Predictions of a model fitted to DFT for real and hypothetical materials (not first-principles results):

## alumina with an Os3Y metal gate
ML-r2SCAN results
remark: a learned potential made the glass
unrelaxed work of separation: 2.52 J/m²

## NiSc on amorphous HfO2
ML-r2SCAN results
remark: a learned potential made the glass
unrelaxed work of separation: 3.50 J/m²

## alumina with a Rh3Nb metal gate
ML-r2SCAN results
remark: a learned potential made the glass
unrelaxed work of separation: 1.72 J/m²

## CuTc on amorphous HfO2
ML-r2SCAN results
remark: a learned potential made the glass
unrelaxed work of separation: 1.59 J/m²

## SrNi on amorphous Al2O3
ML-r2SCAN results
remark: a learned potential made the glass
unrelaxed work of separation: 2.00 J/m²

## Ti3W on amorphous ZrO2
ML-r2SCAN results
remark: a learned potential made the glass
unrelaxed work of separation: 4.30 J/m²

## hafnium silicate with a Ga3Sc metal gate
ML-r2SCAN results
remark: a learned potential made the glass
unrelaxed work of separation: 1.18 J/m²

## CoTa on amorphous HfO2 with 4.5 O/nm² between them
ML-r2SCAN results
remark: a learned potential made the glass
unrelaxed work of separation: 3.35 J/m²